Machine-learning estimates, not calculations

compound & theory & remark & result \\
\hline
film of orthorhombic TiGe$_2$ (010) on rhombohedral Bi (0001) & surrogate r²SCAN+rVV10 & - & ideal work of separation (W$_{sep}$) 0.7 J m-2 \\
K (110)–ZrSiO$_4$ (101) interface & surrogate r²SCAN+rVV10 & this method failed a lab check: a work of adhesion's change between two substrates & separation work 0.9 J m-2 \\
Cmcm ScGe2(021) on F-43m GaAs(110) & surrogate r²SCAN+rVV10 & this method failed a lab check: work of separation & ideal work of separation (W$_{sep}$) 1.4 J m-2 \\
film of orthorhombic SrSn (001) on tetragonal CuGaS$_2$ (101) & surrogate r²SCAN+rVV10 & this method failed a lab check: work of separation & ideal work of separation (W$_{sep}$) 1.4 J m-2 \\
film of cubic KCl (110) on monoclinic HfS$_3$ (001) & surrogate r²SCAN+rVV10 & - & ideal work of separation (W$_{sep}$) 0.2 J m-2 \\
P-6m2 WC(10-10) on Pbca PdS2(001) & surrogate r²SCAN+rVV10 & this method failed a lab check: work of separation & ideal work of separation (W$_{sep}$) 0.8 J m-2 \\
film of FeB-type ZrGe (001) on rhombohedral PtTe (0001) & surrogate r²SCAN+rVV10 & - & ideal work of separation (W$_{sep}$) 1.4 J m-2 \\
film of L12 VIr$_3$ (100) on L12 ThRh$_3$ (100) & surrogate r²SCAN+rVV10 & - & ideal work of separation (W$_{sep}$) 6.1 J m-2 \\
film of bcc Na (100) on cuprite Cu$_2$O (110) & surrogate r²SCAN+rVV10 & this method failed a lab check: work of separation & ideal work of separation (W$_{sep}$) 1.4 J m-2 \\
film of hexagonal NbN (10$\bar{1}$0) on orthorhombic V$_3$B$_4$ (112) & surrogate r²SCAN+rVV10 & - & ideal work of separation (W$_{sep}$) 3 J m-2 \\
film of fcc Cu (100) on tetragonal TlInSe$_2$ (100) & surrogate r²SCAN+rVV10 & this method failed a lab check: work of separation & ideal work of separation (W$_{sep}$) 1.2 J m-2 \\
film of tetragonal MnGa (001) on tetragonal AlInAs$_2$ (001) [zincblende (100)] & surrogate r²SCAN+rVV10 & this method failed a lab check: work of separation & ideal work of separation (W$_{sep}$) 2 J m-2 \\
Pt (111)–NbN (001) interface & surrogate r²SCAN+rVV10 & this method has passed no lab check, and failed one on pairs that react & separation work 3.5 J m-2 \\
R-3m Pt2Te3(0001) on Pnma BaCl2(100) & surrogate r²SCAN+rVV10 & this method failed a lab check: work of separation & ideal work of separation (W$_{sep}$) 0.2 J m-2 \\
Ir (001)–InTaO$_4$ ($\bar{1}$11) interface & surrogate r²SCAN+rVV10 & this method failed a lab check: a work of adhesion's change between two substrates & separation work 1.8 J m-2 \\
film of orthorhombic Ni$_2$Ge (101) on hexagonal CdSe (0001)A & surrogate r²SCAN+rVV10 & this method failed a lab check: work of separation & ideal work of separation (W$_{sep}$) 1.1 J m-2 \\
film of tetragonal Zr$_5$Te$_4$ (100) on defect chalcopyrite ZnAl$_2$Se$_4$ (100) & surrogate r²SCAN+rVV10 & this method failed a lab check: work of separation & ideal work of separation (W$_{sep}$) 0.8 J m-2 \\
Pnma ZrPtGe(100) on Pmmn Ag3Sn(001) & surrogate r²SCAN+rVV10 & - & ideal work of separation (W$_{sep}$) 2.7 J m-2 \\
film of cubic LaSb (100) on bcc Cr (100) & surrogate r²SCAN+rVV10 & - & ideal work of separation (W$_{sep}$) 1.5 J m-2 \\
Pnma NiGe(001) on P6/mmm TiB2(10-11) & surrogate r²SCAN+rVV10 & - & ideal work of separation (W$_{sep}$) 2.7 J m-2 \\
film of rhombohedral Bi$_4$Se$_3$ (0001) on ε-GaSe (0001) & surrogate r²SCAN+rVV10 & this method failed a lab check: work of separation & ideal work of separation (W$_{sep}$) 0.2 J m-2 \\
film of cubic Pd$_3$Sn (100) on fcc Cu (110) & surrogate r²SCAN+rVV10 & - & ideal work of separation (W$_{sep}$) 3.4 J m-2 \\
film of orthorhombic Pd$_7$Se$_4$ (010) on L12 NbIr$_3$ (100) & surrogate r²SCAN+rVV10 & - & ideal work of separation (W$_{sep}$) 4 J m-2 \\
Al$_3$Sc (111)–ZrN (110) interface & surrogate r²SCAN+rVV10 & this method has passed no lab check, and failed one on pairs that react & separation work 3 J m-2 \\
film of α-V$_2$C (111) on hexagonal PtSb (10$\bar{1}$1) & surrogate r²SCAN+rVV10 & - & ideal work of separation (W$_{sep}$) 3.4 J m-2 \\
film of cubic YSe (100) on fcc Au (100) & surrogate r²SCAN+rVV10 & - & ideal work of separation (W$_{sep}$) 2.3 J m-2 \\
film of fcc Rh (111) on rhombohedral KLaTe$_2$ (0001) & surrogate r²SCAN+rVV10 & this method failed a lab check: work of separation & ideal work of separation (W$_{sep}$) 0.4 J m-2 \\
film of rock-salt LaBi (100) on cubic ZnSe (110) & surrogate r²SCAN+rVV10 & this method failed a lab check: work of separation & ideal work of separation (W$_{sep}$) 0.5 J m-2 \\
film of orthorhombic GeS (100) on sillenite Bi$_{12}$GeO$_{20}$ (110) & surrogate r²SCAN+rVV10 & - & ideal work of separation (W$_{sep}$) 0.4 J m-2 \\
film of orthorhombic Ba$_2$ZnAs$_2$ (010) on tetragonal Sr$_4$P$_2$O (001) & surrogate r²SCAN+rVV10 & - & ideal work of separation (W$_{sep}$) 1.1 J m-2 \\
film of orthorhombic Cu$_2$GeTe$_3$ (010) on cubic ScPd$_3$ (100) & surrogate r²SCAN+rVV10 & - & ideal work of separation (W$_{sep}$) 1.9 J m-2 \\
film of monoclinic Ba$_2$Bi$_2$O$_5$ (100) on tetragonal SrS$_2$ (100) & surrogate r²SCAN+rVV10 & - & ideal work of separation (W$_{sep}$) 1 J m-2 \\